A fitted model's guesses for possibly hypothetical materials.

1. amorphous Ge₃₁Te₂₇S₄₂: ML-r²SCAN with HSE06's shift (remark: a learned potential made the glass; this method failed a lab check) predicted Tauc gap 1.06 eV
2. Gd2Te4O15 (Pnma): ML-HSE06, on the structure from r²SCAN electronic permittivity 3.57
3. TbNbO4 (I41/amd): ML-r2SCAN mean linear thermal expansion at 300 K 3.0 ppm/K
4. CdS(0001̄) contacted by ScAs: ML-r²SCAN with HSE06 band edges (remark: this method failed a lab check) electron barrier 0.38 eV